Estimated by a model fitted to DFT

At the surrogate HSE06 level, interstitial C next to interstitial Cr in 4H-SiC shows an equilibrium binding energy at the valence band's top of -0.31 eV.
According to ML-estimated HSE06, one Te atom in place of a host O atom as a nearest neighbour of Zn substituting for Ga in β-Ga2O3 (remark: shallow levels aren't counted) has a E(+5/+3) − E_VBM of 1.01 eV.
At the ML-predicted r2SCAN level, the 0 state of Cu interstitial in SiO2 (α-quartz) shows a migration energy of 0.14 eV.
At the estimated HSE06 level, the nearest-neighbour configuration of an interstitial H atom and a single Si interstitial in silicon shows a pair binding energy at total charge +1 of 2.53 eV.
According to estimated HSE06, a nearest-neighbor pair of a Ta atom occupying a Hf site and substitutional Li on the Zr sublattice in HfZrO4 (Pc) (an ordered alloy) has a binding energy (positive if they attract) (Li_Zr(+1) + Ta_Hf(+1) → Li_Zr–Ta_Hf(+2)) of 0.17 eV.
According to estimated HSE06, the first-neighbour pair formed by the H_i defect and the Na-on-In substitution in c-In2O3 (remark: shallow levels aren't counted) has a thermodynamic charge transition level (0/-1) from the valence band of 0.71 eV.
According to surrogate HSE06, tellurium at an oxygen site paired with an extra, interstitial nitrogen atom in monoclinic HfO2 has an energy lowering upon pairing, Te_O(+4) + N_i(+2) → Te_O–N_i(+6) of -0.84 eV.
According to ML-estimated HSE06, substitutional chlorine on the oxygen sublattice paired with indium substituting for aluminum in theta-Al2O3 (C2/m) has a binding energy (positive if they attract) (between neutral defects) of 0.53 eV.
At the ML-HSE06 level, Ge substituting for In beside a Be atom occupying an In site in In0.5Ga0.5As, with In and Ga in alternate (001) planes (the real alloy is mostly random) shows a binding energy (positive if they attract) (between neutral defects) of 0.81 eV.
According to ML-predicted r2SCAN, migration of interstitial oxygen in GaAs (F-43m) (zinc-blende, charge 0) has a hopping barrier for long-range diffusion of 1.96 eV.
At the ML-estimated DFT-HSE06 level, Al on Ge's site next to interstitial vanadium (V, which isn't a vacancy) in zinc-blende SiGe (F-43m) (an ordered alloy) shows a binding energy (positive if bound) for Fermi level at the valence band maximum of 0.95 eV.
According to surrogate HSE06, a complex of a Cl_P substitution and zinc substituting for gallium in zinc-blende GaP has a reaction energy gain for Cl_P(+2) + Zn_Ga(-1) → Cl_P–Zn_Ga(+1) of 1.17 eV.
At the ML-estimated HSE06 level, the Si_Sc-Fe_i complex in cubic Sc2O3 (Ia-3) (remark: shallow levels aren't counted) shows a transition level above valence band (+4/+3) of 1.27 eV.
According to ML-predicted HSE06, I substituting for P paired with S on the P site in zinc-blende InP (remark: shallow levels aren't counted) has a transition level above valence band (+3/+1) of 0.95 eV.
According to estimated HSE06, a single C atom replacing Zr and the F-on-O substitution on neighbouring sites in m-ZrO2 (remark: shallow levels aren't counted) has a -3/-4 level relative to the VBM of 5.17 eV.
According to estimated HSE06, Mg on B's site next to Sn on B's site in bulk hexagonal BN (remark: shallow levels aren't counted) has a transition level below conduction band (0/-2) of 1.31 eV.
At the ML-estimated HSE06 level, Ca on Cu's site next to Zr on Cu's site in cuprite Cu2O shows a complex binding energy with E_F at the valence band's top of -0.15 eV.
According to estimated HSE06, C on Al's site next to Ga on Al's site in wurtzite AlN has a binding energy (positive if they attract) (C_Al(+2) + Ga_Al(0) → C_Al–Ga_Al(+2)) of 0.08 eV.
At the surrogate r2SCAN level, diffusing H interstitials carrying total charge +1 in zinc-blende ZnTe shows a migration enthalpy of 0.46 eV.
At the ML-r2SCAN level, vanadium migration by the interstitial mechanism in TiO2 (I41/amd) (anatase, charge +3) shows a migration barrier of 1.15 eV.
According to estimated r2SCAN, mobile interstitial N with charge -1 in bixbyite Y2O3 has a migration barrier of 1.45 eV.
According to ML-predicted HSE06, one P atom in place of a host N atom next to the Mn-on-Ga substitution in wurtzite GaN has a E_B (neutral) of 0.64 eV.
At the ML-estimated HSE06 level, manganese replacing a calcium atom next to a Li_i interstitial in CaF2 (Fm-3m) (remark: shallow levels aren't counted) shows a E(0/-1) − E_VBM of 8.59 eV.
At the ML-predicted HSE06 level, a rhenium atom occupying a zinc site beside beryllium substituting for zinc in wurtzite ZnO shows an energy gain upon Be_Zn(0) + Re_Zn(+2) → Be_Zn–Re_Zn(+2) of 0.15 eV.